formula & space group & functional & estimated bandgap [eV] \\
\hline
rhombohedral La6GeMgNi2 & R3, rhombohedral & ML-r²SCAN & 0.00 \\
tetragonal LaCo3Sn3GeRh3 & P4/nmm, tetragonal & ML-r²SCAN & 0.00 \\